La14MgIn (space group P4/mmm, no. 123) by ML-r²SCAN => bulk modulus 26.5 GPa
DyY2Sc2Ni2B4C2 (space group Amm2) by ML-r²SCAN => bulk modulus 138 GPa